Q: What does ML-r2SCAN, quasi-harmonic to first order give for monoclinic As1 Cd1 N7 Th4 U1 (Pm)?
A: The α<sub>V</sub>/3 at 300 K (r2SCAN) is 7.5 ×10⁻⁶ K⁻¹.

Q: What does ML-r²SCAN give for orthorhombic Ca1 Ga1 Ir1 (Imma)?
A: The α<sub>V</sub>/3 at 300 K is 11.9 ×10⁻⁶ K⁻¹.

Q: What does ML-r²SCAN give for trigonal Ba1 O12 Sb4 Sr1 Zr2 (P-3m1)?
A: The α<sub>V</sub>/3 at 300 K is 6.4 ×10⁻⁶ K⁻¹.

Q: What does ML-r²SCAN give for monoclinic B1 Ge3 Mn2 (Pm)?
A: The α<sub>V</sub>/3 at 300 K is 13.9 ×10⁻⁶ K⁻¹.

Task: estimate the ML-r2SCAN, quasi-harmonic to first order result for orthorhombic Eu1 Fe1 Ni1 S4 (Imma).
Answer: α<sub>V</sub>/3 at 300 K (r2SCAN) 9.8 ×10⁻⁶ K⁻¹

Q: What does ML-r2SCAN+rVV10, quasi-harmonic to first order give for Cs2ZnSnS4 (P21/c)?
A: The α<sub>V</sub>/3 at 300 K (r2SCAN) is 25.9 ×10⁻⁶ K⁻¹.

Task: estimate the ML-r²SCAN result for trigonal Al1 O6 Sc1 Te1 (P312).
Answer: α<sub>V</sub>/3 at 300 K 5.3 ×10⁻⁶ K⁻¹

Task: estimate the ML-r2SCAN+rVV10, quasi-harmonic to first order result for orthorhombic Ag1 Te3 Ti1 Tl1 (Cmcm).
Answer: α<sub>V</sub>/3 at 300 K (r2SCAN) 23.0 ×10⁻⁶ K⁻¹

Q: What does ML-r2SCAN, quasi-harmonic to first order give for cubic La3 Te4 (I-43d)?
A: The α<sub>V</sub>/3 at 300 K (r2SCAN) is 17.8 ×10⁻⁶ K⁻¹.

Task: estimate the ML-r2SCAN, quasi-harmonic to first order result for trigonal Ba1 Ca1 Pt2 Sn2 (P-3m1).
Answer: α<sub>V</sub>/3 at 300 K (r2SCAN) 13.9 ×10⁻⁶ K⁻¹

Q: What does ML-r2SCAN, quasi-harmonic to first order give for tetragonal Ag1 Zr1 (P4/nmm)?
A: The α<sub>V</sub>/3 at 300 K (r2SCAN) is 10.8 ×10⁻⁶ K⁻¹.

Q: What does ML-r²SCAN give for hexagonal Cu4 Ga1 In1 O7 (P6<sub>3</sub>/mmc)?
A: The α<sub>V</sub>/3 at 300 K is 5.8 ×10⁻⁶ K⁻¹.